# Properties predicted by machine learning for possibly hypothetical materials (not simulated directly)

Calculations on triclinic C26H26S2 (P-1, #2) with ML-r2SCAN+rVV10 yield a formation enthalpy of 0.0 eV per atom.
With ML-r²SCAN, we obtain for Ti with Sc in solid solution (500 K) a grain boundary segregation free energy of -0.1 eV.
Calculations on tetragonal TmAl2O4Cl (P4/mmm, #123) with ML-HSE06 yield a high-frequency dielectric constant ε∞ of 3.3.
With ML-r²SCAN, we obtain for rhombohedral Mn4TeSe2S (R3m, #160) (temperature: 300) a mean κ_lat at 300 K with no phonon–isotope scattering (r2SCAN phonon BTE) of 3.2 W/m·K.
With ML-r²SCAN, we obtain for trigonal ZnAl8Si (P-31m, #162) a formation enthalpy of 0.1 eV per atom.
Calculations on the tetragonal Sr2MnZn2As2O2(0 0 1) surface (I4/mmm, #139) with ML-r²SCAN yield a surface formation energy of 0.9 J m⁻².
Calculations on the orthorhombic Sr2MgSnS5(5 1 0) surface (Cmc21, #36) with ML-r²SCAN yield a surface formation energy of 0.5 J m⁻².
With an ML model of a dielectric-dependent hybrid + spin-orbit coupling, we obtain for the β-(AlxGa1−x)2O3 (x = 0.625)/β-Ga2O3 interface (substrate: β-AlIn0.25Ga0.75O3(−201)) (remark: this method failed a lab check) a valence band offset (β-Al1.25Ga0.75O3 relative to β-Ga2O3) of -0.3 eV.
With ML-DD-RSH-CAM, we obtain for O vacancy in Na12Sr4Hf4ZnO19 (P43) (remark: further charges may be stable) a (+/0) defect level above the top of the valence band of 5.1 eV.
Calculations on the tetragonal Ca(BF4)2(1 1 0) surface (I41/acd, #142) (from the bulk band edges) with ML-r²SCAN yield an ionization potential (IP) of 10.6 eV.
Calculations on Co in an interstitial position (Co_i) in rhombohedral Sn2O3 (R-3, #148) with an ML model of the study of a defect (r2SCAN+rVV10, against HSE06's band edges) (remark: further charges may be stable) yield a mid-gap defect formation energy in the most favourable chemical-potential limit of 2.2 eV.
Calculations on SrIn2P2(0001) [P63/mmc] with a BiTaO4(010) [Pnna] overlayer with ML-r2SCAN+rVV10 (remark: this method failed a lab check) yield an interfacial work of separation of 1.0 J m⁻².
Calculations on a N substitutional on Se (N_Se) in trigonal Ca3Se2S (P-3m1, #164) with ML-HSE06 (remark: further charges may be stable) yield a (0/-) defect level above the top of the valence band of 1.0 eV.
Calculations on a-Si3As21Sb30Te33Se13 with ML-HSE06 (remark: a learned potential made the glass) yield an estimated band gap excluding tail states of 1.4 eV.
With ML-r²SCAN, we obtain for the (100) surface of Cr7Ge (C2/m) an E_vac − EF of 4.3 eV.
Calculations on amorphous C13Si31B24N32 at 3.048 g/cm³ with ML-r2SCAN+rVV10 (remark: a learned potential made the glass) yield a Young's modulus (Y) of 315 GPa.